These calculated values have been blurred a little, so none is exact

{"formula": "β-Ga2O3", "sg": "C2/m", "case": "N on O's site next to a vacancy of O", "xc": "approximate HSE06", "+2/+1 level relative to the VBM [eV]": 1.69}
{"formula": "hexagonal La2O3", "case": "complex of a N_O substitution and substitutional N on the O sublattice", "xc": "approximate HSE06", "remark": "the host may rearrange around N_O(+2); the host may rearrange around N_O(+1); a level of N_O–N_O may be missing", "pair binding energy at total charge +3 [eV]": 4.25}
{"formula": "monoclinic HfO2", "case": "one Y atom in place of a host Hf atom in the first coordination shell of Sr occupying one Hf site", "xc": "approximate HSE06", "remark": "the host may rearrange around Sr_Hf–Y_Hf(0); the host may rearrange around Sr_Hf(0)", "neutral binding energy [eV]": 0.93}
{"formula": "α-Al2O3", "case": "nearest-neighbor pair of Y at an Al site and C in place of one O atom", "xc": "approximate HSE06", "binding energy (attraction positive) for C_O(0) + Y_Al(0) → C_O–Y_Al(0) [eV]": 0.52}
{"formula": "3C-SiC", "case": "interstitial Ag atom in the +1 charge state", "xc": "approximate HSE06", "hopping barrier for long-range diffusion (in all three dimensions) [eV]": 0.87}
{"formula": "SnO2", "sg": "P42/mnm", "case": "interstitial Cu diffusion, rutile, charge +2, unpaired electrons: 1", "xc": "approximate r2SCAN", "energy barrier for diffusion (excluding formation) (along [0 0 1]) [eV]": 0.45}
{"formula": "Hf0.5Zr0.5O2 in hafnia's polar orthorhombic form, with Hf and Zr in alternate (001) planes", "case": "F_O-V_Hf pair", "xc": "approximate HSE06", "remark": "the host may rearrange around F_O–v_Hf(0); F_O–v_Hf can rearrange into a lower defect; v_Hf(0) can rearrange into a lower defect; the host may rearrange around v_Hf(0); v_Hf can rearrange into a lower defect", "binding energy with pair and constituents neutral [eV]": 4.6}
{"formula": "C-type Sc2O3", "case": "Si_Sc-H_i pair", "xc": "approximate HSE06", "binding energy (positive if they attract) (Si_Sc(-1) + H_i(-1) → Si_Sc–H_i(-2)) [eV]": -0.94}
{"formula": "SiGe, ordered as zinc blende (the real alloy is random)", "case": "Sn on Ge's site next to Sn on Ge's site", "xc": "approximate HSE06", "remark": "Sn_Ge–Sn_Ge(0) can rearrange into a lower defect; Sn_Ge(0) can rearrange into a lower defect", "energy released by the reaction Sn_Ge(0) + Sn_Ge(0) → Sn_Ge–Sn_Ge(0) [eV]": 0.13}
{"formula": "crystalline InGaZnO4, with Ga and Zn ordered in rows", "case": "Sn at a site normally held by In adjacent to a single N atom replacing O", "xc": "approximate HSE06", "remark": "N_O–Sn_In(+5) may not be converged; N_O(+5) may not be converged", "binding energy evaluated at the valence band's top [eV]": -1.21}
{"formula": "HfSiO4", "sg": "I41/amd", "case": "La_Hf-P_Si complex", "xc": "approximate HSE06", "binding energy associated with La_Hf(-1) + P_Si(+1) → La_Hf–P_Si(0) [eV]": 0.68}
{"formula": "zinc-blende GaAs", "case": "nearest-neighbor pair of Sn at a Ga site and Si on the Ga site", "xc": "approximate HSE06", "E_B (neutral) [eV]": 0.1}
{"formula": "CaF2", "case": "interstitial Pd atoms, q = 0, fluorite-type", "xc": "approximate r2SCAN", "migration barrier (in all three dimensions) [eV]": 1.23}
{"formula": "monoclinic ZrO2", "case": "nearest-neighbor pair of a Si atom occupying a Zr site and substitutional Ge on the Zr sublattice", "xc": "approximate HSE06", "binding energy (attraction positive) for Ge_Zr(0) + Si_Zr(+1) → Ge_Zr–Si_Zr(+1) [eV]": 0.29}
{"formula": "SiO2", "sg": "P3221", "case": "+1 state of diffusing Fe interstitials, α-quartz, unpaired electrons: 3", "xc": "approximate HSE06", "kinetic barrier to long-range diffusion (along [0 0 1]) [eV]": 0.2}
{"formula": "zircon, ZrSiO4", "case": "Pt atom at an interstitial site [+2]", "xc": "approximate r2SCAN", "migration barrier (along [0 0 1]) [eV]": 1.37}
{"formula": "MgO", "case": "interstitial Ge atoms in charge state +2, rock-salt", "xc": "approximate HSE06", "migration barrier (in all three dimensions) [eV]": 1.75}
{"formula": "GaP", "case": "0 state of Ta_int, zinc-blende, unpaired electrons: 1", "xc": "approximate HSE06", "remark": "The search reached its limit of time before it had tried every likely hop, so a lower path is likelier than usual; If the spin changes on the way, to 3 unpaired electrons, the barrier in r2SCAN could be as low as 1.66 eV; If the spin changes on the way, to 3 unpaired electrons, the barrier in HSE06 could be as low as 1.70 eV", "diffusion barrier (in all three dimensions) [eV]": 2.19}
{"formula": "bulk hexagonal BN", "case": "Al on B's site next to Si on B's site", "xc": "approximate HSE06", "position of the 0/-1 level above the VBM [eV]": 3.93}
{"formula": "wurtzite GaN", "case": "Ge occupying one Ga site directly beside substitutional F on the N site", "xc": "approximate HSE06", "E_B (neutral) [eV]": 0.6}
{"formula": "diamond cubic Si", "sg": "Fd-3m", "case": "Pt in place of one Si atom", "xc": "approximate HSE06", "energy of the +2/+1 transition above the valence band top [eV]": -0.14}
{"formula": "2H-WSe2", "case": "phosphorus on the selenium site next to a missing tungsten atom", "xc": "approximate HSE06", "remark": "P_Se–v_W(+1) can rearrange into a lower defect; P_Se–v_W(0) can rearrange into a lower defect; P_Se–v_W can rearrange into a lower defect", "location of ε(+1/0) above the valence band edge [eV]": -0.25}
{"formula": "bulk 2H-MoS2", "case": "one F atom in place of a host S atom in the first coordination shell of Nb at a site normally held by Mo", "xc": "approximate HSE06", "stabilization energy of the pair in F_S(+1) + Nb_Mo(-1) → F_S–Nb_Mo(0) [eV]": 0.53}
{"formula": "Y3Al5O12", "sg": "Ia-3d", "case": "Zn in interstitial configuration [+2], garnet", "xc": "approximate HSE06", "energy barrier for diffusion (excluding formation) (in all three dimensions) [eV]": 0.99}
{"formula": "GaSb", "case": "Sn(Ga) diffusing via V(Ga) [-2], zinc-blende", "xc": "approximate r2SCAN", "migration barrier (in all three dimensions) [eV]": 1.49}
{"formula": "diamond-cubic Ge", "sg": "Fd-3m", "case": "S replacing a Ge atom paired with interstitial H", "xc": "approximate HSE06", "remark": "at or just beyond a band edge in HSE06", "CBM-referenced depth of ε(+1/-1) [eV]": -0.04}
{"formula": "rhombohedral LaAlO3", "case": "Ta interstitial in charge state +2, unpaired electrons: 1", "xc": "approximate r2SCAN", "energy barrier for diffusion (excluding formation) (in all three dimensions) [eV]": 1.26}
{"formula": "wurtzite BeO", "case": "V_Be-H_i complex", "xc": "approximate HSE06", "binding energy in the neutral charge state [eV]": 7.28}
{"formula": "YOF", "sg": "R-3m", "case": "Ga on the Y site paired with a Y vacancy, q = -3, rhombohedral", "xc": "approximate r2SCAN", "kinetic barrier to long-range diffusion (within the (0 0 1) plane) [eV]": 3.35}
{"formula": "zinc-blende ZnSe", "case": "Li_Zn-H_i pair", "xc": "approximate HSE06", "energy gain upon Li_Zn(-1) + H_i(-1) → Li_Zn–H_i(-2) [eV]": -0.52}
{"formula": "TiO2", "sg": "I41/amd", "case": "As on interstitial sites in charge state +5, anatase", "xc": "approximate HSE06", "activation energy for migration (in all three dimensions) [eV]": 2.07}
{"formula": "YF3", "sg": "Pnma", "case": "Ti_i, q = +4, orthorhombic", "xc": "approximate r2SCAN", "migration barrier (along [0 1 0]) [eV]": 1.86}